Machine-learning estimates for real and hypothetical materials (not calculations):

ML-r²SCAN+rVV10 run on ordered Cd0.25Zn0.75 [P63/mmc, no. 194] finished: heat of formation = 0.1 eV per atom
ML-r²SCAN0 run on Ca2(BO3)Cl [P21/c, no. 14] finished: εs = 7